At the ML-DFT-r2SCAN level, B4C3Ta4Y3Zn6 [Pmm2] shows a cohesive energy of 5.59 eV/atom.

At the ML-DFT-r2SCAN level, MgTi5 [P-62m] shows a cohesive energy of 4.11 eV/atom.

According to ML-DFT-r2SCAN, Rh3Ag3Sn2Si [P-62m] has a cohesive energy of 4.28 eV/atom.

According to ML-DFT-r2SCAN, Ba2Zn4PdAu3 [P-4m2] has a cohesive energy of 2.95 eV/atom.

At the ML-r2SCAN+rVV10 level, Ba6OSb3 [Cmc2_1] shows a cohesive energy of 3.94 eV/atom.

According to ML-DFT-r2SCAN, CaCoAg11 [C2/m] has a cohesive energy of 2.92 eV/atom.

According to ML-DFT-r2SCAN, Lu2O5Sr3Te [P1] has a cohesive energy of 5.99 eV/atom.

At the ML-DFT-r2SCAN level, BaF4S2Y2 [I4/mmm] shows a cohesive energy of 5.84 eV/atom.

At the ML-r2SCAN+rVV10 level, CsS4 [Pbcm] shows a cohesive energy of 3.13 eV/atom.

At the ML-r2SCAN+rVV10 level, BaBeF6Sr [C2/m] shows a cohesive energy of 5.54 eV/atom.

At the ML-DFT-r2SCAN level, N2V3 [R-3c] shows a cohesive energy of 5.86 eV/atom.

According to ML-DFT-r2SCAN, Zr4TiNb7 [P3m1] has a cohesive energy of 5.99 eV/atom.

According to ML-DFT-r2SCAN, Mn5AuGa2 [I4/mmm] has a cohesive energy of 3.33 eV/atom.

At the ML-DFT-r2SCAN level, YHf2TaO8 [P2/c] shows a cohesive energy of 7.62 eV/atom.

At the ML-DFT-r2SCAN level, Mo2YZr2 [P-6] shows a cohesive energy of 5.29 eV/atom.

According to ML-DFT-r2SCAN, C4MnNb4 [I4/m] has a cohesive energy of 7.11 eV/atom.